Surrogate-model predictions

With ML-estimated r²SCAN+rVV10, we obtain for CsCl-type TiRe(100) grown on hexagonal Pd2Ge(10-10) a work of separation of 4.2 J/m².